Estimated by a model fitted to DFT

With ML-predicted r2SCAN, we obtain for K(i) in charge state +1 in InP in F-43m (zinc-blende) a diffusion barrier of 1.16 eV. With ML-predicted HSE06, we obtain for one Pd atom in place of a host Si atom directly beside F substituting for C in 4H-SiC (remark: shallow levels aren't counted) a (0/-1) level measured from the valence band maximum of 2.23 eV. With surrogate HSE06, we obtain for a nearest-neighbor pair of an extra, interstitial C atom and Ge substituting for In in bixbyite In2O3 a binding energy with the Fermi level at the conduction band's bottom of 0.96 eV. With ML-estimated HSE06, we obtain for Sn at a site normally held by Al directly beside Si on the N sublattice in wurtzite AlN a binding energy when E_F lies at mid-gap of 1.54 eV. Calculations on Ge_i [0] in ZnSe (zinc-blende) with ML-r2SCAN yield a migration barrier of 0.59 eV. With estimated r2SCAN, we obtain for the F interstitial carrying total charge -1 in rutile TiO2 a migration barrier of 0.65 eV. With ML-HSE06, we obtain for As on Si's site next to Fe on Si's site in α-quartz SiO2 in P3221 (remark: shallow levels aren't counted) a E(+1/0) − E_VBM of 1.12 eV. With ML-HSE06, we obtain for C on Si's site next to interstitial vanadium (V, which isn't a vacancy) in diamond cubic Si in Fd-3m (remark: shallow levels aren't counted) a transition level above valence band (+2/+1) of 0.32 eV.